Surrogate-model predictions

{"formula": "wurtzite AlN", "sg": "P63mc", "case": "Al on N's site next to interstitial Mn", "xc": "surrogate HSE06", "remark": "shallow levels aren't counted", "transition level above valence band (0/-1) [eV]": 4.25}
{"formula": "rutile (TiO2)", "case": "complex of Re replacing a Ti atom and a missing O atom", "xc": "ML-predicted HSE06", "remark": "shallow levels aren't counted", "+4/+3 level, VBM-referenced [eV]": 2.31}
{"formula": "zinc-blende GaAs", "case": "nearest-neighbor pair of Zr on the Ga site and C at a Ga site", "xc": "ML-estimated HSE06", "remark": "shallow levels aren't counted", "transition level above valence band (+2/0) [eV]": 0.88}
{"formula": "bulk 2H-MoS2", "case": "nearest-neighbor pair of Sc on the Mo site and an As_Mo substitution", "xc": "surrogate HSE06", "remark": "shallow levels aren't counted", "0/-1 level relative to the VBM [eV]": 0.14}
{"formula": "Hf0.5Zr0.5O2 in hafnia's polar orthorhombic form, with Hf and Zr in alternate (001) planes", "case": "B on Zr's site next to Zn on Hf's site", "xc": "ML-predicted HSE06", "remark": "shallow levels aren't counted", "+1/0 thermodynamic level (from VBM) [eV]": 0.98}
{"formula": "fluorite CaF2", "case": "1NN complex of an empty F lattice site with Y on the Ca sublattice", "xc": "ML-estimated HSE06", "remark": "shallow levels aren't counted", "(+1/0) level measured from the valence band maximum [eV]": 7.47}
{"formula": "θ-Al2O3", "case": "interstitial Cl next to interstitial Li", "xc": "estimated HSE06", "remark": "shallow levels aren't counted", "+2/+1 level, VBM-referenced [eV]": 1.85}
{"formula": "baddeleyite-type HfO2", "case": "vacancy on the Hf sublattice as a nearest neighbour of a single Mn interstitial", "xc": "ML-predicted HSE06", "remark": "shallow levels aren't counted", "ε(-2/-3) above the valence band maximum [eV]": 4}
{"formula": "4H-SiC", "case": "Mg_Si-Cu_i complex", "xc": "surrogate HSE06", "remark": "shallow levels aren't counted", "0/-1 level relative to the VBM [eV]": 0.77}
{"formula": "silicon", "case": "nearest-neighbour pair of an interstitial N atom and the Pt-on-Si substitution", "xc": "ML-HSE06", "remark": "shallow levels aren't counted", "transition level above valence band (+1/0) [eV]": 0.34}
{"formula": "diamond-cubic Ge", "sg": "Fd-3m", "case": "extra F atom between lattice sites next to one Re atom in place of a host Ge atom", "xc": "estimated HSE06", "remark": "shallow levels aren't counted", "transition level above valence band (+2/+1) [eV]": 0.38}
{"formula": "zinc-blende BAs", "case": "C-on-As substitution and a single Na atom replacing B on neighbouring sites", "xc": "ML-predicted HSE06", "remark": "shallow levels aren't counted", "transition level above valence band (0/-1) [eV]": 0.3}
{"formula": "tetragonal SrTiO3", "case": "complex of Ni substituting for Sr and Ge occupying one Sr site at nearest-neighbour separation", "xc": "surrogate HSE06", "remark": "shallow levels aren't counted", "location of ε(+3/+2) above the valence band edge [eV]": 0.36}
{"formula": "quartz (SiO2)", "sg": "P3221", "case": "substitutional As on the Si sublattice paired with a Li atom at an interstitial site", "xc": "surrogate HSE06", "remark": "shallow levels aren't counted", "transition level above valence band (+1/0) [eV]": 2.85}
{"formula": "monoclinic ZrO2", "case": "nearest-neighbour pair of the Ge-on-Zr substitution and an interstitial Be atom", "xc": "surrogate HSE06", "remark": "shallow levels aren't counted", "position of the 0/-2 level above the VBM [eV]": 4.82}
{"formula": "β-Si3N4", "case": "substitutional Zr on the Si site next to a single B atom replacing Si", "xc": "ML-estimated HSE06", "remark": "shallow levels aren't counted", "ε(-2/-3) above the valence band maximum [eV]": 5.59}